Estimated by a model fitted to DFT

crystal & functional & remark & W$_{sep}$ [J/m²] \\
\hline
Fm$\bar{3}$m ZrO$_{2}$(110) with a Fm$\bar{3}$m ScB$_{12}$(110) overlayer & ML-estimated r²SCAN+rVV10 & this method failed a lab check: work of separation & 2.98 \\
Pm$\bar{3}$m SrTiO$_{3}$(100) with a P4/mmm TiAlN$_{2}$(001) [rock salt (100)] overlayer & ML-estimated r²SCAN+rVV10 & this method failed a lab check: work of separation & 2.15 \\
Fm-3m Au(111) on Fm-3m ScAs(100) & ML-estimated r²SCAN+rVV10 & - & 1.54 \\
Pd(111) on B-ended ZrB2(0001) (aluminium diboride structure) & ML-estimated r²SCAN+rVV10 & this method has passed no lab check, and failed one on pairs that react & 4.66 \\
I4/mcm V5Si3(110) on I4/mmm Ca4As2O(001) & ML-estimated r²SCAN+rVV10 & this method failed a lab check: work of separation & 1.45 \\
P4/nmm HfSiS(001) with a Fd$\bar{3}$m Bi$_{2}$Ru$_{2}$O$_{7}$(100) overlayer & ML-estimated r²SCAN+rVV10 & - & 1.18 \\
Fm$\bar{3}$m Na$_{2}$O(110) with a P6$_{3}$/mmc Pt$_{2}$B(0001) overlayer & ML-estimated r²SCAN+rVV10 & this method failed a lab check: work of separation & 1.45 \\
I4/mcm W2B(211) on P4/nmm BiOI(001) & ML-estimated r²SCAN+rVV10 & this method failed a lab check: work of separation & 0.74 \\